Output of a DFT surrogate for known or invented materials (not calculations).

According to ML-HSE06+D3, monoclinic BiSbOS₂ (C2/m) has a static dielectric constant of 62.2.
According to ML-HSE06+SOC, Sn₀.₀₃₁₂₅Si₀.₉₆₈₇₅/Ge₀.₂₅Si₀.₇₅, strained to Si₀.₅Ge₀.₅ (001) (remark: this method failed a lab check) has a hole barrier from the first layer into the second of -0.08 eV.